Estimates, from a fitted model

For each compound: ML-estimated band gap [electronvolts]; ML-estimated thermal conductivity [W m⁻¹ K⁻¹]; ML-estimated microhardness [GPa]; ML-estimated bulk modulus B [GPa]
CuH3C2SBr0.02N3Cl1.98 | 2.71 1.8 1.68 17.3
Yb3Mg3Cr2O13 | 2.05 3.2 8.3 116
Al0.1Cd0.9Sb0.2Te0.8 | 1.26 1.3 1.31 42.0
GdS3Tb | 2.09 1.3 3.01 82
cubic AgSn0.78Sc0.22Se2 (Fm-3m, no. 225) | 0.78 0.32 1.19 54
MnAgPS4 | 2.55 1.0 2.00 37.4
TiPb3Bi3Br3O8 | 2.56 0.58 1.65 44.9
Cd0.02Zn0.98O | 3.15 23 4.51 139
GaP0.9Sb0.1 | 1.95 23 8.3 83
AgYO2 | 3.69 6.7 4.65 116
Y3SiS7Ag | 2.68 1.1 4.86 72
BaSiS3 | 4.06 1.0 2.17 30.5
Fe2S3O8 | 3.24 2.6 3.10 39.6
ZnSi0.95Ge0.05As2 | 1.80 11 8.7 75
strontium orthogermanate | 5.08 2.6 5.1 88
Ti0.93Fe0.07O2 | 3.00 5.6 7.9 207
Eu3Ga5P7 | 0.94 5.1 6.0 66
Pb0.9Mn0.1I2 | 2.44 0.56 0.463 16.2
Te0.99K0.01 | 0.40 1.8 0.69 18.8
Rb2SnF0.4P1.6Se6 | 1.90 0.54 0.90 16.7
Ba3As1.68Sb0.32 | 0.87 0.75 1.77 32.7
Al0.95Fe0.05F3 | 6.09 8 6.1 41.1
Al1.85Cu0.15Se2.85 | 2.70 1.9 3.16 43.6
tetragonal Li2BaSiS4 (I-42m, no. 121) | 4.23 2.1 2.92 45.5
Cs3Pd2AsSe11 (Cc) | 1.25 0.74 1.18 16.1
Ca2Nb3AlO11 | 3.89 1.3 7.6 130
Mn2C0.97F0.03N2Cl | 3.49 3.8 3.13 56
HoFe0.42Cr0.58O3 | 1.96 3.5 11.9 188
orthorhombic BaSn2Se2O (Pmmn, no. 59) | 1.46 0.77 1.80 32.8
NdIn3B2HF19 | 7.24 1.3 2.31 30.8
Cu2ZnSn0.69Ge0.31S4 | 1.63 3.3 3.38 74
Ba2MnAg2(SO)2 | 1.55 1.3 2.62 65